# ML estimates for possibly hypothetical materials (not calculations)

| Crystal | Method | Interface energy [J/m²] |
|---|---|---|
| Ni5Ga3 in contact with β-Ga2O3 (001) | ML-DFT-r2SCAN | 1.55 |
| TaNi2 on Cd2SeTe(001) | ML-DFT-r2SCAN | 1.06 |
| HfSi2 in contact with Ge (111) | ML-DFT-r2SCAN | 0.72 |
| Lu5Si3 in contact with Si (110) | ML-DFT-r2SCAN | 0.83 |
| Pd3Sn in contact with AlGaN2 (0001) | ML-DFT-r2SCAN | 1.50 |
| YSn3 in contact with 3C-SiC (110) | ML-DFT-r2SCAN | 1.81 |
| MoB in contact with GaN (000-1) | ML-DFT-r2SCAN | 2.13 |
| ZrRu2 in contact with GaSb (110) | ML-DFT-r2SCAN | 0.40 |
| LaPd5 in contact with GaSb (110) | ML-DFT-r2SCAN | -0.46 |
| PdSn4 in contact with Ge (111) | ML-DFT-r2SCAN | 0.50 |
| ScAu in contact with Ge (110) | ML-DFT-r2SCAN | 0.10 |
| NiGa in contact with InGaAs2 (001) | ML-DFT-r2SCAN | 0.95 |
| HfSi on F-terminated diamond(110) | ML-DFT-r2SCAN | -3.34 |
| CaAu5 in contact with GaN (000-1) | ML-DFT-r2SCAN | 0.75 |
| YPt5 in contact with AlGaN2 (000-1) | ML-DFT-r2SCAN | 1.15 |
| VAu2 in contact with ZnO (000-1) | ML-DFT-r2SCAN | 0.08 |
| WIr3 in contact with CdTe (001) | ML-DFT-r2SCAN | 1.59 |
| Ca2In in contact with ZnTe (110) | ML-DFT-r2SCAN | -1.69 |
| ScAg in contact with GaN (0001) | ML-DFT-r2SCAN | -0.60 |
| NbGe2 on BP(110) | ML-DFT-r2SCAN | 1.89 |
| ZrOs in contact with N-terminated diamond (111) | ML-DFT-r2SCAN | 3.94 |
| CoAl in contact with AlGaSb2 (110) | ML-DFT-r2SCAN | 1.24 |
| YGa2 on AlGaAs2(110) | ML-DFT-r2SCAN | 0.40 |
| NiSi2 on α-Ga2O3(0001) | ML-DFT-r2SCAN | -0.67 |
| RhSi in contact with InAs (110) | ML-DFT-r2SCAN | 1.15 |
| Ni2B on AlGaN2(10-10) | ML-DFT-r2SCAN | 2.01 |
| Ni in contact with AlGaAs2 (001) | ML-DFT-r2SCAN | 0.88 |
| TiC in contact with Si (111) | ML-DFT-r2SCAN | 0.82 |
| AuGa2 in contact with InP (001) | ML-DFT-r2SCAN | 0.55 |
| HfGa2 in contact with ZnO (000-1) | ML-DFT-r2SCAN | -2.38 |
| BaGe in contact with 6H-SiC (000-1) | ML-DFT-r2SCAN | 1.83 |
| ErBi on InGaP2(001) | ML-DFT-r2SCAN | -0.21 |